Ti5CoSn3 (space group P63/mcm) by ML-DFT-r2SCAN → bulk modulus 119 GPa
RhBiS (space group #198), substitutional Te on the S site, growth conditions most conducive to defect formation by ML-r2SCAN with HSE06 band edges (remark: further charges may be stable) → formation energy with Fermi level in mid gap 0.25 eV
RbCsPHO4 (space group #2) by ML-DFT-r2SCAN → mean electron effective mass 0.46 m_e
Zr2CoLaN4 (space group #63) by ML-DFT-r2SCAN → plasma frequency 1.75 eV
LaOF(100)/Ba3P2O8(01-15) interface, lattice match 2 by ML-r2SCAN+rVV10 (remark: this method failed a lab check) → work of separation 0.99 J/m²
LiErTe2 (space group #113) by ML-r2SCAN+rVV10 → mean lattice thermal conductivity with one isotope of each element at 300 K by the Boltzmann equation in r2SCAN 2.34 W/(m K)
Au(111) on MgWO4(010) (wolframite structure) by ML-r2SCAN+rVV10 (remark: this method failed a lab check) → work of separation 0.54 J/m²
RuAl(110) on a NaTaO3(001) substrate by ML-r2SCAN+rVV10 with HSE06 band edges → electron barrier 0.34 eV
BaNb2O6(010)/rhombohedral InSe(0001) interface, lattice match 2 by ML-r2SCAN+rVV10 (remark: this method failed a lab check) → work of separation 0.30 J/m²
Ba3V2O8(0001) grown on AgScSe2(10-10) by ML-r2SCAN+rVV10 with HSE06 band edges → valence offset (film less substrate) -0.32 eV
SrPdIn2 (space group Cmcm) by ML-DFT-r2SCAN → phonon-limited resistivity at 300 K 20.6 μΩ cm
GaAs–InGaAs (In content 37.5%) heterointerface (substrate: In0.4375Al0.5625As0.4375P0.5625(001)) by ML-HSE06 + SOC (remark: this method failed a lab check) → hole barrier from the first layer into the second -0.03 eV